Surrogate-model predictions

Compound, Symmetry, Case, Method, Migration barrier [eV]
SiC, F-43m, "Cd migration by the vacancy mechanism, 3C, on Si's site, paired with a vacancy of Si, charge -2", ML-predicted r²SCAN, 4.19
Nb, -, migration of the K_Nb–V_Nb pair, ML-r²SCAN, 1.47
monoclinic ZrO2, -, "migration of the As_Zr–V_Zr pair, 3- charge state", surrogate r²SCAN, 3.9
diamond-cubic C, -, "migration of the Zn_C–V_C pair, 2- charge state", ML-predicted HSE, 8.59
θ-Al2O3, -, "N_i migration, 1+ charge state", ML-HSE, 1.61
In2O3, Ia-3, "I migration by the interstitial mechanism, bixbyite, charge -1", estimated r²SCAN, 1.6
TiO2, P42/mnm, "W migration by the interstitial mechanism, rutile, charge +2", estimated r²SCAN, 1.9
Si, Fd-3m, "Zr migration by the interstitial mechanism, diamond-cubic, charge +2", ML-predicted r²SCAN, 1.72
GaN, -, "Ru_i migration, 1+ charge state", ML-r²SCAN, 1.34
rhombohedral YOF, -, "migration of the Ta_Y–V_Y pair, 1- charge state", estimated HSE, 3.5
rocksalt ZrN, -, migration of the S_N–V_N pair, estimated r²SCAN, 3.89
SnO, P4/nmm, "Ti migration by the interstitial mechanism, tetragonal, charge +1", ML-HSE, 0.97
zincblende ZnS, -, "migration of the N_S–V_S pair, 1- charge state", ML-r²SCAN, 2.57
YF3, Pnma, "S migration by the vacancy mechanism, orthorhombic, on F's site, paired with a vacancy of F, charge +2", ML-estimated r²SCAN, 1.27
C54 TiSi2, -, migration of the W_Si–V_Si pair, ML-r²SCAN, 1.75
monoclinic HfO2, -, "migration of the As_O–V_O pair, 3+ charge state", surrogate HSE, 2.79
cuprite Cu2O, -, "Zn_i migration, 2+ charge state", surrogate HSE, 0.33
orthorhombic Si2N2O, -, "Sr_i migration, 2+ charge state", surrogate HSE, 1.14
bulk 2H-WSe2, -, "interstitial vanadium diffusion, neutral charge state", estimated r²SCAN, 1.22
Ge, -, "Ta_i migration, 2+ charge state", surrogate r²SCAN, 1.72
InGaAs2, P-4m2, "Mn migration by the interstitial mechanism, ordered zinc-blende, charge 0", estimated HSE, 0.34
GaAs, F-43m, "Pd migration by the interstitial mechanism, zinc-blende, charge +2", surrogate r²SCAN, 0.59
bixbyite Sc2O3, -, "Fe_i migration, 2+ charge state", ML-estimated r²SCAN, 1.39
Ag, -, migration of the Hf_Ag–V_Ag pair, ML-r²SCAN, 0.73
bixbyite Y2O3, -, "Lu_i migration, 3+ charge state", ML-r²SCAN, 1.96
wurtzite BeO, -, "migration of the Cl_O–V_O pair, 3+ charge state", ML-predicted HSE, 2.73
InP, F-43m, "Re migration by the vacancy mechanism, zinc-blende, on In's site, paired with a vacancy of In, charge -1", ML-r²SCAN, 2.19
TiN, -, migration of the Ni_N–V_N pair, surrogate r²SCAN, 3.47
GaP, -, "Au_i migration, 1+ charge state", ML-estimated r²SCAN, 0.51
CdTe, -, "Mo_i migration, 3+ charge state", estimated HSE, 1.25
Au, Fm-3m, "Nb migration by the vacancy mechanism, fcc, on Au's site, paired with a vacancy of Au", estimated r²SCAN, 0.92
zircon-type ZrSiO4, -, "Re_i migration, 2+ charge state", estimated HSE, 1.31